About these data: all values are estimated by a machine-learned model of the named method and are neither calculated nor measured. Some random noise has been added.

Modelling the vacancy-centred MgZn3V cluster in diamond cubic Si (Fd-3m) with ML-estimated DFT-HSE06, one finds that the total binding energy (fully separated minus clustered, neutral charge states throughout) is about 6.4 eV.
At the ML-estimated DFT-HSE06 level, the binding energy (neutral pair from neutral constituents, energy cost of separating the pair) for the ($\mathrm{Li_{Ge}}$–$\mathrm{Cr_{Ge}}$) defect complex in Ge is 1.6 eV.
Going by ML-estimated DFT-HSE06, the pair binding energy for neutral pair from neutral constituents (> 0 is attractive) for As on Si's site next to Mn on Si's site in diamond cubic Si (Fd-3m) should be about 2.1 eV.
If you need the stepwise interstitial binding energy for the dopant-decorated vacancy As4V in diamond cubic Si (Fd-3m) after capturing an interstitial iron atom (remark: all defects neutral), ML-estimated DFT-HSE06 gives 1.7 eV.
Note that the ML-estimated DFT-HSE06 binding energy for neutral defects (energy cost of separating the pair) for substitutional Na paired with a Ni interstitial defect in diamond-cubic Ge (Fd-3m, no. 227) is about 2.8 eV.
Within the ML-estimated DFT-HSE06 approximation, the E_b (neutral defects, positive = bound) for a La–Ni defect pair (La_Ge–Ni_Ge) in zinc-blende Si0.5Ge0.5 (ordered alloy) takes the value 1.2 eV.
For the defect in α-Ge made by adding the tantalum interstitial to a complex of one vacancy and one Te on adjoining lattice sites (remark: all defects neutral), the ML-estimated DFT-HSE06 interstitial-to-cluster binding energy is 3.0 eV.
According to ML-estimated DFT-HSE06, the binding energy E_b (positive = bound) for neutral pair from neutral constituents for the Cd_Si–Co_Si pair in diamond cubic silicon (Fd-3m, #227) equals 0.5 eV.
Within ML-estimated DFT-HSE06, the attachment energy (one extra neutral interstitial joining a neutral cluster, positive if bound) for diamond-cubic Ge containing interstitial titanium attached to a cluster of one Al substituted next to a vacancy comes to 2.6 eV.
For the Eb for neutral defects (isolated defects minus complex) for interstitial F next to interstitial Fe in diamond-cubic Ge (Fd-3m), the ML-estimated DFT-HSE06 value is about 1.1 eV.
When the Sn4V cluster in diamond cubic Si (Fd-3m) after capturing silver at an interstitial site is treated with ML-estimated DFT-HSE06, the interstitial binding energy (relative to the existing neutral cluster and a distant neutral interstitial, positive if bound) is about 1.6 eV.
The binding energy (positive if they attract) (between neutral defects) that ML-estimated DFT-HSE06 assigns to the complex formed by a substitutional Cu atom and the Zr interstitial in germanium (Ge) is 2.0 eV.
The binding energy (positive if they attract) (between neutral defects) that ML-estimated DFT-HSE06 assigns to Ba on Ge's site next to interstitial Mn in zinc-blende SiGe (F-43m, an ordered alloy) is 2.3 eV.
Question: For a vacancy with three Al on neighbouring lattice sites in Ge with an interstitial boron atom attached, what is the trap binding energy (last interstitial only, all species neutral, positive if trapped) in ML-estimated DFT-HSE06? Answer: about 4.9 eV.
The ML-estimated DFT-HSE06 number for the complex binding energy (isolated defects minus complex) for neutral pair from neutral constituents of a Ti_{Ge}-Niᵢ pair in diamond-cubic Ge is 1.9 eV.
Within ML-estimated DFT-HSE06, the E_bind for neutral defects (positive means attraction) for iron incorporated on the germanium sublattice paired with a vacant germanium site (FeGe–VGe) in zinc-blende SiGe (#216, an ordered alloy) comes to about 0.7 eV.
